ML estimates for materials that may not exist:

When Mg4IrNi (I4/mcm) is calculated with ML-r²SCAN, the interband ε2 at 0.5 eV is 54. We ran ML-r²SCAN on Ta2AlPt (P4/mmm) and found that its interband ε2 at 0.5 eV is 62.